Approximate values: calculated results with some random noise added.

We consider the Mg_Al-N_O associate in rhombohedral perovskite lanthanum aluminate, for which the approximate r2SCAN E_rel (lowest found at r = 4.14 Å, q = -2, zero at the nearest pair) is -0.35 eV.
Density functional theory with approximate r2SCAN puts the E_rel (lowest found at r = 5.67 Å, q = -3, zero at the nearest pair) for the Cu_Ga-Zn_Ga associate in gallium arsenide at -0.3 eV.
In this work, the E_rel (lowest found at r = 4.77 Å, q = 0, zero at the nearest pair) for O on S's site next to O on S's site in 2H-MoS2 (P63/mmc) at the approximate r2SCAN level is about 0.29 eV.
The approximate r2SCAN result for the E_rel (lowest found at r = 4.18 Å, q = -2, zero at the nearest pair) of the C_O-Si_Hf associate in ferroelectric orthorhombic hafnium oxide is about 1.20 eV.
Approximate r2SCAN E_rel (lowest found at r = 5.44 Å, q = 0, zero at the nearest pair) for the As_Te-In_Cd associate in cadmium telluride: 0.3 eV.
With the approximate r2SCAN functional, the E_rel (lowest found at r = 4.98 Å, q = +4, zero at the nearest pair) for the F_O-Mo_In associate in bixbyite indium oxide (Ia3̄) works out to -0.45 eV.
Density functional theory with approximate r2SCAN puts the E_rel (lowest found at r = 3.43 Å, q = 0, zero at the nearest pair) for Cl on O's site next to Zn on Al's site in alpha-Al2O3 (R-3c) at about 0.47 eV.
The E_rel (lowest found at r = 3.74 Å, q = 0, zero at the nearest pair) that approximate r2SCAN assigns to the C_N-Ge_Ga associate in gallium nitride is about 0.5 eV.
We report the approximate r2SCAN E_rel (lowest found at r = 4.29 Å, q = -1, zero at the nearest pair) for the S_O-Zn_Ga associate in β-gallium oxide (C2/m) as 0.21 eV.
Note on the Cl_O-Zn_Al associate in α-alumina (R3̄c): E_rel (lowest found at r = 4.16 Å, q = 0, zero at the nearest pair) with approximate r2SCAN is about 0.4 eV.
Approximate r2SCAN | the Ta_W-V_Se associate in 2H-tungsten diselenide (P6₃/mmc) | E_rel (lowest found at r = 4.14 Å, q = -1, zero at the nearest pair) | 0.03 eV
In approximate r2SCAN, the E_rel (lowest found at r = 4.93 Å, q = -2, zero at the nearest pair) associated with the N_O-N_O associate in rhombohedral lanthanum aluminate (R3̄c) is about -0.2 eV.
According to approximate r2SCAN, the E_rel (lowest found at r = 4.36 Å, q = -4, zero at the nearest pair) for C on O's site next to Sr on Hf's site in monoclinic HfO2 (P21/c) equals about -0.97 eV.
The E_rel (lowest found at r = 4.77 Å, q = 0, zero at the nearest pair) obtained with approximate r2SCAN for the Al_Hf-F_O associate in ordered Hf₀.₅Zr₀.₅O₂ (Pc, compositionally ordered alloy) is 0.4 eV.
The table lists the approximate r2SCAN E_rel (lowest found at r = 4.33 Å, q = +1, zero at the nearest pair) for F on O's site next to Si on Ge's site in rutile GeO2 (P42/mnm) as about 0.13 eV.
[approximate r2SCAN] The E_rel (lowest found at r = 3.89 Å, q = 0, zero at the nearest pair) for C on Si's site next to Ti on Si's site in beta-Si3N4 (P63/m) is about 0.5 eV.
The E_rel (lowest found at r = 4.27 Å, q = -1, zero at the nearest pair) obtained with approximate r2SCAN for the F_O-Mg_Ti associate in anatase titanium dioxide is 0.3 eV.
Entry for the Ga_Si-In_Si associate in silicon: approximate r2SCAN E_rel (lowest found at r = 3.85 Å, q = -2, zero at the nearest pair) = about -0.65 eV.
